Crystal  Space group  Functional  Static dielectric constant ε0
Zn2Ge3O8  Cmc21, No. 36  ML-DFT-r2SCAN  11.7
CdCu3O4  P3m1, No. 156  ML-DFT-r2SCAN  12.1
C9H16O4  P-1  ML-DFT-r2SCAN  3.66
GaAl35As18P18  Pm  ML-DFT-r2SCAN  10.2
Na2TaNbO6  P4mm, No. 99  ML-DFT-r2SCAN  53.7
BaLaNbO5  P1, No. 1  ML-r²SCANh  25.5
CsNaNbOF5  Pna21, No. 33  ML-DFT-r2SCAN  6.50
Tl3SiTaO5  Cm, No. 8  ML-DFT-HSE06  24.3